Rough figures, taken from calculations and perturbed at random.

Checked the approximate r2SCAN metastable charge-state transition level (+2/+3) referenced to the VBM for H_i–V_O in B1 magnesia and got about 2.01 eV.
In approximate HSE06, the metastable charge-state transition level (−2/−1) referenced to the VBM associated with V_Cd–V_Cd in zinc blende cadmium telluride (remark: v_Cd–v_Cd can rearrange into a lower defect) is about 0.44 eV.
The metastable charge-state transition level (0/+1) referenced to the VBM that approximate r2SCAN assigns to H_i–Ga_Al in theta-aluminum oxide (C2/m, #12) is about 4.66 eV.
With exchange and correlation described by approximate r2SCAN, the metastable charge-state transition level (+1/+2) referenced to the VBM for H_i–F_O in ferroelectric orthorhombic hafnia is 4.46 eV.
For the metastable charge-state transition level (0/+1) referenced to the VBM of La_Hf–C_O in ordered Hf0.5Zr0.5O2 (Pc, #7, ordered alloy), approximate HSE06 yields about 3.5 eV.
Next is Na_Sn–Ga_Sn in alpha-stannous oxide (P4/nmm, #129), where approximate r2SCAN puts the metastable charge-state transition level (−2/−1) referenced to the VBM at 0.6 eV.
Checked the approximate r2SCAN metastable charge-state transition level (0/+1) referenced to the VBM for Ti_Zr–N_O in monoclinic zirconium dioxide and got about 0.87 eV.
The approximate HSE06 result for the metastable charge-state transition level (−2/−1) referenced to the VBM of Mg_Hf–F_O in o-hafnia (Pca2_1, #29) is about 5.7 eV.
For a system consisting of S on P's site next to Te on P's site in zinc-blende GaP (F-43m) (remark: the host may rearrange around S_P–Te_P(0)), the approximate r2SCAN metastable charge-state transition level (0/+1) referenced to the VBM is about 0.54 eV.
According to approximate r2SCAN, the metastable charge-state transition level (−1/0) referenced to the VBM for O_N–C_N in sinoite (disilicon dinitride oxide) (remark: C_N–O_N(0) has rearranged away from the named sites) equals about 4.33 eV.
Entry for Si_B–C_B in boron nitride (F-43m, #216): approximate HSE06 metastable charge-state transition level (+1/+2) referenced to the VBM = 3.92 eV.
